Surrogate-model predictions for possibly hypothetical materials (not simulated directly):

We ran ML-DFT-r2SCAN on Li2S2SiTe (Cmc2_1) and found that its static k value is 7.5.
We ran ML-r²SCAN with HSE06 band edges on antisite F on the N sublattice in Ba2FN (Fd-3m) (in the growth that favours it most) (remark: further charges may be stable) and found that its defect formation enthalpy with the Fermi energy at midgap is -0.23 eV.